Calculated results with some random noise added

compound	space group	system	method	remark	result
magnesia	Fm-3m	Sc$_{Mg}$–V$_{O}$ complex	approximate HSE06 hybrid DFT	-	(3+/2+) charge transition level above the VBM 2.06 eV
rutile stannic oxide	-	Ta$_{Sn}$–Zn$_{Sn}$ complex	approximate HSE06 hybrid DFT	-	pairing energy (> 0 is attractive) for neutral pair from neutral constituents 3.17 eV
α-aluminum oxide	-	Ge$_{Al}$–V$_{O}$ complex	approximate HSE06 hybrid DFT	Ge_Al–v_O can rearrange into a lower defect	pairing energy (> 0 is attractive) for Fermi energy at mid-gap 2.07 eV
wurtzite gallium(III) nitride	-	migration of the Ag interstitial, q = +1	approximate HSE06 hybrid DFT	-	migration energy for two-dimensional diffusion in the (0 0 1) plane 0.5 eV